# A fitted model's guesses for known or invented materials

We ran ML-r2SCAN+rVV10 shifted to the HSE06 gap on InPSe₂S₂ (P1̄, triclinic) and found that its birefringence at long wavelengths is 0.167.
When BeTlSO₄ (P6₃, hexagonal) is calculated with ML-r2SCAN shifted to the HSE06 gap, the birefringence at long wavelengths is 0.0092.